Estimates from a network trained on simulations for real and hypothetical materials (not simulated directly)

Calculations on the tetragonal NbGa3(001)/hexagonal BeO(11-20) interface with ML-r²SCAN+rVV10 with HSE06 band edges (remark: this method failed a lab check) yield a ΦBn of 4.8 eV. Calculations on the cubic Co2MnSi(111)/orthorhombic BiNbO4(010) interface with ML-r²SCAN+rVV10 with HSE06 band edges (remark: this method failed a lab check) yield a ΦBn of 1.3 eV. With ML-r²SCAN+rVV10 with HSE06 band edges, we obtain for the hexagonal PtSn(10-10)/hexagonal GaN(0001)B interface, lattice match 3 (remark: this method failed a lab check) a ΦBn of 1.1 eV. Calculations on the cubic Cr(110)/monoclinic Lu2SiO5(20-1) interface with ML-r²SCAN+rVV10 with HSE06 band edges (remark: this method failed a lab check) yield a ΦBn of 2.1 eV. With ML-r²SCAN+rVV10 with HSE06 band edges, we obtain for the tetragonal CuMnAs(110)/orthorhombic ScAlO3(001) interface, lattice match 4 (remark: this method failed a lab check) a ΦBn of 2.8 eV. With ML-r²SCAN+rVV10 with HSE06 band edges, we obtain for the cubic PrMg2(110)/rhombohedral Ba3W2O9(11-20) interface (remark: this method failed a lab check; 4f levels left out) a ΦBn of 0.5 eV. With ML-r²SCAN+rVV10 with HSE06 band edges, we obtain for the cubic Pt(100)/rhombohedral YOF(0001) interface (remark: this method failed a lab check) a ΦBn of 4.2 eV. With ML-r²SCAN+rVV10 with HSE06 band edges, we obtain for the cubic Ni(111)/hexagonal CdBr2(0001) interface (remark: this method failed a lab check) a ΦBn of 0.2 eV. Calculations on the hexagonal Ru(10-10)/tetragonal Ca4P2O(001) interface with ML-r²SCAN+rVV10 with HSE06 band edges (remark: this method failed a lab check) yield a ΦBn of 0.2 eV. With ML-r²SCAN+rVV10 with HSE06 band edges, we obtain for the tetragonal ZrH2(101)/cubic GeTe(100) interface (remark: this method failed a lab check) a ΦBn of 0.2 eV. Calculations on the hexagonal C(0001)/orthorhombic LaYO3(100) interface with ML-r²SCAN+rVV10 with HSE06 band edges (remark: this method failed a lab check) yield a ΦBn of 4.5 eV. Calculations on the tetragonal TaAs(001)/rhombohedral NaYS2(10-14) interface with ML-r²SCAN+rVV10 with HSE06 band edges (remark: this method failed a lab check) yield a ΦBn of 0.4 eV. Calculations on Pnma Ni3B(010) on F-43m CdTe(110) with ML-r²SCAN+rVV10 with HSE06 band edges (remark: this method failed a lab check) yield a ΦBn of 0.2 eV. With ML-r²SCAN+rVV10 with HSE06 band edges, we obtain for the cubic AuZn(110)/orthorhombic LaGaO3(001) interface (remark: this method failed a lab check) a ΦBn of 2.1 eV. With ML-r²SCAN+rVV10 with HSE06 band edges, we obtain for the cubic RuAl(111)/rhombohedral ZnTiO3(0001) interface (remark: this method failed a lab check) a ΦBn of 1.3 eV. Calculations on the cubic Al(100)/rhombohedral NaNO3(10-14) interface, lattice match 2 with ML-r²SCAN+rVV10 with HSE06 band edges (remark: this method failed a lab check) yield a ΦBn of 1.0 eV. Calculations on P63/mmc V2AlC(0001) on I-42d GeO2(001) with ML-r²SCAN+rVV10 with HSE06 band edges (remark: this method failed a lab check) yield a ΦBn of 1.0 eV. Calculations on the hexagonal YB2(11-20)/cubic NaH(100) interface with ML-r²SCAN+rVV10 with HSE06 band edges (remark: this method failed a lab check) yield a ΦBn of 1.5 eV. Calculations on the TiSi2(111) [Fddd]/TiNiGe(110) [F-43m] interface with ML-r²SCAN+rVV10 with HSE06 band edges (remark: this method failed a lab check) yield a ΦBn of 0.2 eV. Calculations on the hexagonal MgB2(10-10)/monoclinic ZrSe3(001) interface with ML-r²SCAN+rVV10 with HSE06 band edges (remark: this method failed a lab check) yield a ΦBn of 0.2 eV. With ML-r²SCAN+rVV10 with HSE06 band edges, we obtain for the hexagonal NbSe2(0001)/monoclinic ZrSe3(001) interface (remark: this method failed a lab check) a ΦBn of 0.7 eV. With ML-r²SCAN+rVV10 with HSE06 band edges, we obtain for the tetragonal TiAl(001)/trigonal AgScSe2(10-12) interface (remark: this method failed a lab check) a ΦBn of 0.2 eV. With ML-r²SCAN+rVV10 with HSE06 band edges, we obtain for the cubic ZrRu(110)/cubic TiCoSb(110) interface (remark: this method failed a lab check) a ΦBn of 0.5 eV. With ML-r²SCAN+rVV10 with HSE06 band edges, we obtain for the hexagonal ThNi2(0001)/cubic C(111) interface (remark: this method failed a lab check) a ΦBn of 4.2 eV.